{"formula": "Ga3AlAs4", "sg": "I-42m", "case": "(102) surface, from the bulk band edges", "xc": "ML-hybrid DFT (HSE06)", "ionization potential [eV]": 5.44}
{"formula": "Y2BiPmS6", "sg": "P2_1/m, #11", "case": "(210)-oriented surface, from the bulk band edges", "xc": "ML-hybrid DFT (HSE06)", "remark": "4f levels left out", "ionization potential [eV]": 6.03}
{"formula": "CsNb(VO4)2", "sg": "C2/m, #12", "case": "(101)-oriented surface, from the bulk band edges", "xc": "ML-hybrid DFT (HSE06)", "ionization potential [eV]": 8.77}
{"formula": "AgRuO2", "sg": "R-3m, #166", "case": "(01-12)-oriented surface, from the bulk band edges", "xc": "ML-r²SCAN+U", "ionization potential [eV]": 4.92}
{"formula": "GeSi3O", "sg": "P3, #143", "case": "(11-20)-oriented surface, from the bulk band edges", "xc": "ML-hybrid DFT (HSE06)", "ionization potential [eV]": 5.12}
{"formula": "Zn3Ta2O8", "sg": "Cmc2_1, #36", "case": "(110)-oriented surface, from the bulk band edges", "xc": "ML-hybrid DFT (HSE06)", "ionization potential [eV]": 8.21}
{"formula": "ZrAlO4", "sg": "P2/c, #13", "case": "(001)-oriented surface, from the bulk band edges", "xc": "ML-r²SCAN+U", "ionization potential [eV]": 7.59}
{"formula": "orthorhombic HoMnO3", "case": "(111)-oriented surface, from the bulk band edges", "xc": "ML-DFT (r2SCAN)", "remark": "4f levels left out", "ionization potential [eV]": 4.92}
{"formula": "Be3GeS5", "sg": "C222_1, #20", "case": "(001)-oriented surface, from the bulk band edges", "xc": "ML-hybrid DFT (HSE06)", "ionization potential [eV]": 6.72}
{"formula": "Sc2SbN3", "sg": "Cmc2_1, #36", "case": "(011)-oriented surface, from the bulk band edges", "xc": "ML-hybrid DFT (HSE06)", "ionization potential [eV]": 4.60}
{"formula": "CaO2", "sg": "C2/c, #15", "case": "(21-1)-oriented surface, from the bulk band edges", "xc": "ML-hybrid DFT (HSE06)", "ionization potential [eV]": 5.95}
{"formula": "BiNbO4", "sg": "Cmc2_1, #36", "case": "(100)-oriented surface, from the bulk band edges", "xc": "ML-hybrid DFT (HSE06)", "ionization potential [eV]": 7.81}
{"formula": "SrCaCrF7", "sg": "P212121", "case": "(120) surface, from the bulk band edges", "xc": "ML-hybrid DFT (HSE06)", "ionization potential [eV]": 8.53}
{"formula": "CsRbAgBi", "sg": "P2_1/m, #11", "case": "(11-1)-oriented surface, from the bulk band edges", "xc": "ML-r²SCAN+rVV10", "ionization potential [eV]": 2.46}
{"formula": "AuSbO4", "sg": "P21/m", "case": "(101) surface, from the bulk band edges", "xc": "ML-DFT (r2SCAN)", "ionization potential [eV]": 7.78}
{"formula": "AlGaOSe2", "sg": "Pca2_1, #29", "case": "(110)-oriented surface, from the bulk band edges", "xc": "ML-DFT (r2SCAN)", "ionization potential [eV]": 6.50}
{"formula": "SrPd(SO3)2", "sg": "C2/c", "case": "(010) surface, from the bulk band edges", "xc": "ML-DFT (r2SCAN)", "ionization potential [eV]": 6.34}
{"formula": "HfTiO4", "sg": "I41/a", "case": "(110) surface, from the bulk band edges", "xc": "ML-DFT (r2SCAN)", "ionization potential [eV]": 7.58}
{"formula": "Cs2NpO4", "sg": "I4/mmm, #139", "case": "(100)-oriented surface, from the bulk band edges", "xc": "ML-hybrid DFT (HSE06)", "ionization potential [eV]": 4.35}
{"formula": "SrTiN2", "sg": "Pmmn, #59", "case": "(010)-oriented surface, from the bulk band edges", "xc": "ML-DFT (r2SCAN)", "ionization potential [eV]": 3.65}
{"formula": "Y2Te3", "sg": "P2_1/m, #11", "case": "(100)-oriented surface, from the bulk band edges", "xc": "ML-r²SCAN+rVV10", "ionization potential [eV]": 5.53}
{"formula": "BaCo(CO3)F2", "sg": "P6_3, #173", "case": "(10-10)-oriented surface, from the bulk band edges", "xc": "ML-r²SCAN+U", "ionization potential [eV]": 5.35}
{"formula": "Ag2GeTe2Se", "sg": "Cmc2_1, #36", "case": "(100)-oriented surface, from the bulk band edges", "xc": "ML-hybrid DFT (HSE06)", "ionization potential [eV]": 5.23}
{"formula": "LaAgSeS", "sg": "R-3m", "case": "(0001) surface, from the bulk band edges", "xc": "ML-hybrid DFT (HSE06)", "ionization potential [eV]": 5.92}
{"formula": "InCrSe3", "sg": "P2_1/m, #11", "case": "(11-2)-oriented surface, from the bulk band edges", "xc": "ML-r²SCAN+rVV10", "ionization potential [eV]": 5.56}
{"formula": "Ge2S3", "sg": "C2, #5", "case": "(001)-oriented surface, from the bulk band edges", "xc": "ML-DFT (r2SCAN)", "ionization potential [eV]": 6.03}
{"formula": "AgFe(CrO4)2", "sg": "C2/m, #12", "case": "(110)-oriented surface, from the bulk band edges", "xc": "ML-hybrid DFT (HSE06)", "ionization potential [eV]": 8.96}
{"formula": "CdS2", "sg": "Pnnm, #58", "case": "(110)-oriented surface, from the bulk band edges", "xc": "ML-DFT (r2SCAN)", "ionization potential [eV]": 5.13}
{"formula": "CaI2", "sg": "C2/m", "case": "(201) surface, from the bulk band edges", "xc": "ML-hybrid DFT (HSE06)", "ionization potential [eV]": 7.13}
{"formula": "Tm2SeS2", "sg": "Immm", "case": "(105) surface, from the bulk band edges", "xc": "ML-hybrid DFT (HSE06)", "remark": "4f levels left out", "ionization potential [eV]": 6.18}
{"formula": "CsFeS2", "sg": "P21", "case": "(101) surface, from the bulk band edges", "xc": "ML-r²SCAN+rVV10", "ionization potential [eV]": 4.85}
{"formula": "La2Zr2O7 pyrochlore", "case": "(100)-oriented surface, from the bulk band edges", "xc": "ML-DFT (r2SCAN)", "ionization potential [eV]": 4.92}